We used a machine-learned model to estimate what the named method would give for every value below; these are not calculations or measurements. Some random noise has been added.

[ML-estimated DFT-r2SCAN] The interfacial work of separation for a layer of Ti(0001) on a substrate of rhombohedral trifluoride-structured AlF₃(101̄0) with N at an areal density of 9.2 nm^-2 sandwiched between them (remark: not checked against measurements) is 1.7 J/m^2.
We consider the Cd–Fe complex (Cd_Zn–Fe_Zn) in zinc-blende ZnTe, for which the ML-estimated DFT-HSE06 binding energy E_b (positive if bound) for neutral defects is 0.59 eV.
For Bi(0001) deposited over C at a dose of 5.1e14 cm^-2 on W-terminated tungsten carbide-structured WC(0001) (remark: this method has passed no lab check, and failed one on pairs that react), the ML-estimated r²SCAN+rVV10 relaxed separation work is about 1.5 J/m^2.
Here the binding energy Eb (neutral defects, energy released on pairing) for an yttrium-for-silicon substitution adjacent to a rhenium-for-silicon substitution in 3C-silicon carbide (F-43m, cubic) is given by ML-estimated DFT-HSE06 as about 0.6 eV.
Checked the ML-estimated DFT-HSE06 Eb for neutral defects (> 0 is attractive) for a complex of an oxygen interstitial and oxygen-site fluorine (O_i–F_O) in rhombohedral LaAlO3 (R-3c) and got 3.6 eV.
For the Cu(111)/rock salt-structured HfN(001) interface after the addition of F at 7.8 atoms per nm² (remark: this method has passed no lab check, and failed one on pairs that react), we find the ML-estimated r²SCAN+rVV10 relaxed separation work to be 0.6 J/m^2.
ML-estimated r²SCAN+rVV10 predicts the relaxed separation work for rutile-structured RuO₂(100) covered first with N impurities at 1.2e15 cm⁻² and then with Cu(111) (remark: this method has passed no lab check, and failed one on pairs that react) to be 0.43 J/m^2.
For the work of separation after relaxation of an overlayer of Cu(111) on β-YF3-structured YF₃(010) with N at 0.30 monolayer coverage at the buried interface (remark: not checked against measurements), ML-estimated DFT-r2SCAN yields 0.2 J/m^2.
For a monovacancy with one Se and three Sn substituted in its first shell in diamond-cubic germanium, the total binding energy (energy released on assembling the neutral cluster from isolated neutral defects) expected from ML-estimated DFT-HSE06 is 3.4 eV.
The association energy (isolated defects minus complex) for neutral pair from neutral constituents for a Feᵢ-Alᵢ pair in cubic boron arsenide (F4̄3m), according to ML-estimated DFT-HSE06, is about 1.13 eV.
